Learned estimates of DFT results (not calculations)

formula & space group & functional & smallest principal plasma frequency [eV] \\
\hline
Mg$_4$Y$_5$Zn & P6$_2$22 & ML-r²SCAN & 2.41 \\